| crystal | method | remark | unrelaxed W_sep [J m-2] |
|---|---|---|---|
| Al2O3 with a Tl metal gate | ML-r2SCAN | a learned potential made the glass | 0.27 |